Calculated results with some random noise added

We ran approximate HSE06 on Sn migration by the interstitial mechanism in GaN (P63mc) (wurtzite, charge +2) and found that its Em in the (0 0 1) plane is 1.15 eV.
We ran approximate HSE06 on Al substituting for Hf neighboring a vacant O site in polar orthorhombic HfO2 (Pca2_1, orthorhombic) and found that its E_bind ((Al(Hf)–Va(O))⁰ formed from Al(Hf)⁻¹ + Va(O)⁺¹, positive = bound) is 0.69 eV.
We ran approximate r²SCAN on diffusion of interstitial N in InP (net charge 0, unpaired electrons: 1) (remark: In r2SCAN, at the highest saddle, a mostly filled level lies 0.20 eV above the host's conduction edge, so with that method's gap the defect may not hold this charge there) and found that its energy barrier for three-dimensional migration is 1.71 eV.
We ran approximate HSE06 on S substituting for C neighboring an interstitial F atom in 4H-SiC (P6_3mc, hexagonal) and found that its E_bind ((S(C)–F(i))⁺¹ formed from S(C)⁺² + F(i)⁻¹, positive = bound) is 1.18 eV.
When an oxygen–zirconium divacancy in monoclinic ZrO2 is calculated with approximate HSE06 (remark: the host may rearrange around v_O–v_Zr(0)), the trap depth Ec − Et (0/−2) is 3.88 eV.
We ran approximate HSE06 on C on Al's site next to a vacancy of O in alpha-Al2O3 (R-3c) (remark: a lower state of C_Al–v_O(+4) may be missing; C_Al–v_O(+4) may not be converged; C_Al–v_O can rearrange into a lower defect) and found that its E_bind ((C(Al)–Va(O))⁺⁴ formed from C(Al)⁺² + Va(O)⁺², positive = bound) is -0.33 eV.
We ran approximate HSE06 on Si on Hf's site next to a vacancy of Zr in HfZrO4 (Pc) (an ordered alloy) (remark: Si_Hf–v_Zr(0) can rearrange into a lower defect; the host may rearrange around Si_Hf–v_Zr(0); Si_Hf–v_Zr can rearrange into a lower defect; v_Zr(0) can rearrange into a lower defect; the host may rearrange around v_Zr(0); v_Zr can rearrange into a lower defect) and found that its E_bind (neutral defects, positive = bound) is 0.86 eV.
We ran approximate HSE06 on Ga substituting for Ge neighboring Si substituting for Ge in rutile GeO2 and found that its E_bind ((Ga(Ge)–Si(Ge))⁻¹ formed from Ga(Ge)⁻¹ + Si(Ge)⁰, positive = bound) is 0.36 eV.